In place of calculations or measurements, all entries below give a machine-learned model's estimate of what the named method would yield. Some random noise has been added.

For the segregation energy per dopant atom for Si on a host lattice site at the boundary between Ge(001) and a film of FeGe (remark: an idealized interface), the ML-predicted r²SCAN value is -0.5 eV.
ML-predicted HSE06 puts the binding energy Eb (energy cost of separating the pair) for neutral defects for the complex formed by a Ba dopant on a Si site and a F dopant on a Ge site in zinc-blende Si0.5Ge0.5 (F-43m, #216, alloy with ordered site occupancy) at 3.8 eV.
Method: ML-predicted r²SCAN+rVV10; property: relaxed work of separation (impurity left on the energetically preferred surface); structure: Re(0001) in contact with AlN(11-20) across an interface containing F at 5.0 atoms per nm² (remark: this method failed its lab check); value: 2.3 J m⁻².
Density functional theory with ML-predicted HSE06 puts the capture energy (drop in energy on adding one neutral interstitial to the neutral cluster) for the complex formed when the S_i defect joins a complex of one vacancy and four Mg on adjoining lattice sites in silicon at about 4.52 eV.
For interstitial Ti adjacent to a substitutional Cr atom (Ti_i–Cr_C) in diamond (C), ML-predicted HSE06 gives the binding energy (neutral defects, positive = bound) as about 6.7 eV.
System: interstitial Fe next to interstitial Sc in cubic Y2O3 (Ia-3); functional: ML-predicted HSE06; binding energy (positive if they attract) (between neutral defects): 1.3 eV.
If ML-predicted HSE06 is used for Al on Ge's site next to interstitial S in zinc-blende SiGe (F-43m, an ordered alloy), the resulting pair binding energy for neutral defects (isolated defects minus complex) is about 0.6 eV.
The table lists the ML-predicted HSE06 pair binding energy (positive = bound) for neutral pair from neutral constituents for a complex of Be at the Si position and Al at the Ge position (Be_Si–Al_Ge) in zinc-blende SiGe (#216, modeled as an ordered alloy) as 0.23 eV.
With exchange and correlation described by ML-predicted HSE06, the pairing energy (neutral pair from neutral constituents, positive = bound) for a Zr–B defect pair (Zr(i)–B(Zr)) in monoclinic zirconium dioxide (P21/c) is 6.54 eV.
For a system consisting of a ruthenium atom occupying a germanium lattice site next to a tin atom occupying a silicon lattice site (Ru_{Ge}–Sn_{Si}) in zincblende Si0.5Ge0.5 (an ordered alloy), the ML-predicted HSE06 association energy for neutral pair from neutral constituents (positive means attraction) is 0.0 eV.
Within ML-predicted r²SCAN, the interfacial work of separation (both surfaces relaxed, impurity retained by the one that binds it more strongly) for Ga(010) in contact with rutile-structured TiO₂(110) across an interface containing 13.1 O atoms per square nanometre (remark: not checked against measurements) comes to 1.6 J m⁻².
